Pmmn Cu3Sn(100) on Pm-3m BaSnO3(110), fit 3 was studied in ML-r²SCAN+rVV10 (remark: this method failed a lab check), where its work of separation equals 1.3 J m⁻².
Pm-3m SrMg(110) on P-3m1 Sc2C(0001) was studied in ML-r²SCAN+rVV10 (remark: this method failed a lab check), where its work of separation equals 1.6 J m⁻².
Within ML-r²SCAN+rVV10, NaF(100) deposited on Ti5Si3(10-10) (remark: this method failed a lab check) is found to have a work of separation of 1.0 J m⁻².
Within ML-r²SCAN+rVV10, Sr2Ta2O7(010) deposited on body-centered cubic W(110) (remark: this method failed a lab check) is found to have a work of separation of 1.5 J m⁻².
AlGaN2(010) [wurtzite (10-10)] deposited on CaPtF6(11-20), fit 2 was studied in ML-r²SCAN+rVV10 (remark: this method failed a lab check), where its work of separation equals 1.3 J m⁻².
Within ML-r²SCAN+rVV10, ThNi2(10-11) deposited on InS(100) (remark: this method failed a lab check) is found to have a work of separation of 1.9 J m⁻².
SnSe2(0001) deposited on AgYTe2(001) was studied in ML-r²SCAN+rVV10 (remark: this method failed a lab check), where its work of separation equals 0.3 J m⁻².
LaH2(110) deposited on Si(110), fit 4 was studied in ML-r²SCAN+rVV10 (remark: this method failed a lab check), where its work of separation equals 2.1 J m⁻².
TaO2(100) deposited on KAlF4(001) was studied in ML-r²SCAN+rVV10 (remark: this method failed a lab check), where its work of separation equals 0.2 J m⁻².
SrS(100) deposited on CuBSe2(110) was studied in ML-r²SCAN+rVV10 (remark: this method failed a lab check), where its work of separation equals 0.3 J m⁻².
Within ML-r²SCAN+rVV10, Ta5B6(111) deposited on LiZnN(110) (remark: this method failed a lab check) is found to have a work of separation of 2.8 J m⁻².
Within ML-r²SCAN+rVV10, NiSb2(110) deposited on Ba3SnO(111) (remark: this method failed a lab check) is found to have a work of separation of 1.7 J m⁻².